According to ML-r²SCAN, a-Ca52Fe19Ti29 (remark: a learned potential made the glass; the modulus is about 15% above a fully relaxed glass's) has a Young's modulus of 26.5 GPa.
At the ML-r²SCAN+rVV10 level, amorphous Si55Y45 oxynitride with 6% N (remark: a learned potential made the glass) shows a Young's modulus of 96 GPa.
At the ML-r²SCAN+rVV10 level, non-crystalline GeOxNy (N/(N+O) = 0.08) (remark: a learned potential made the glass) shows a Young's modulus of 50.2 GPa.
At the ML-r²SCAN+rVV10 level, non-crystalline B0.56Si0.34Zr0.1OxNy (N/(N+O) = 0.2) (remark: a learned potential made the glass) shows a Young's modulus of 63 GPa.
At the ML-r²SCAN+rVV10 level, non-crystalline In0.75Hf0.25O1.625 (remark: a learned potential made the glass) shows a Young's modulus of 115 GPa.
At the ML-r²SCAN+rVV10 level, non-crystalline K0.54Al0.29Zr0.17O1.045 (remark: a learned potential made the glass) shows a Young's modulus of 47.6 GPa.
At the ML-r²SCAN+rVV10 level, amorphous Sb30Ge17Se37Te16 (remark: a learned potential made the glass) shows a Young's modulus of 21.9 GPa.
According to ML-r²SCAN, amorphous Cr39Co26B10Al25 (remark: a learned potential made the glass; the modulus is about 15% above a fully relaxed glass's) has a Young's modulus of 145 GPa.
At the ML-r²SCAN+rVV10 level, amorphous In78Ga22 oxide (remark: a learned potential made the glass) shows a Young's modulus of 110 GPa.
According to ML-r²SCAN+rVV10, non-crystalline Al0.91Zr0.09O1.545 (remark: a learned potential made the glass) has a Young's modulus of 160 GPa.
At the ML-r²SCAN+rVV10 level, non-crystalline W0.58Lu0.36Ba0.06O2.34 (remark: a learned potential made the glass) shows a Young's modulus of 50.2 GPa.
According to ML-r²SCAN+rVV10, non-crystalline Si0.68B0.23Zr0.09O1.885 (remark: a learned potential made the glass) has a Young's modulus of 54 GPa.
According to ML-r²SCAN+rVV10, non-crystalline Pb0.77Zr0.13Ta0.05Sr0.05O1.205 (remark: a learned potential made the glass) has a Young's modulus of 36.3 GPa.
According to ML-r²SCAN+rVV10, amorphous In50Sb22Mg20Zn8 oxide (remark: a learned potential made the glass) has a Young's modulus of 110 GPa.
According to ML-r²SCAN+rVV10, non-crystalline In11Pb16S18Te55 (remark: a learned potential made the glass) has a Young's modulus of 23.0 GPa.
At the ML-r²SCAN+rVV10 level, non-crystalline Al0.44Y0.42Hf0.14O1.57 (remark: a learned potential made the glass) shows a Young's modulus of 128 GPa.
According to ML-r²SCAN+rVV10, non-crystalline As31Se38Si31 (remark: a learned potential made the glass) has a Young's modulus of 23.0 GPa.
At the ML-r²SCAN+rVV10 level, amorphous Si64Ba20Al8Zr8 oxide (remark: a learned potential made the glass) shows a Young's modulus of 62 GPa.
According to ML-r²SCAN, a-Co80Hf12W8 (remark: a learned potential made the glass; the modulus is about 15% above a fully relaxed glass's) has a Young's modulus of 158 GPa.
At the ML-r²SCAN+rVV10 level, non-crystalline Ga0.51Sr0.44Si0.05O1.305 (remark: a learned potential made the glass) shows a Young's modulus of 70 GPa.
At the ML-r²SCAN+rVV10 level, non-crystalline B0.59P0.22W0.19O2.005 (remark: a learned potential made the glass) shows a Young's modulus of 38.2 GPa.
At the ML-r²SCAN+rVV10 level, non-crystalline Ge11S11Sb47Ta31 (remark: a learned potential made the glass) shows a Young's modulus of 63 GPa.
At the ML-r²SCAN+rVV10 level, non-crystalline Ca0.58Mg0.38B0.04OxNy (N/(N+O) = 0.42) (remark: a learned potential made the glass) shows a Young's modulus of 75 GPa.
At the ML-r²SCAN level, a-B34Co5Ni61 (remark: a learned potential made the glass; the modulus is about 15% above a fully relaxed glass's) shows a Young's modulus of 162 GPa.